Sr-Mg-Mn-In compound Sr2MgMn4In3 (P-4m2) | ML-r2SCAN meta-GGA | interband ε2 (3 eV) 9.8
lithium sulfide (Li2S2) (P-62m), at 300 kelvin | ML-r2SCAN+rVV10 | lattice thermal diffusivity 1.30 mm²/s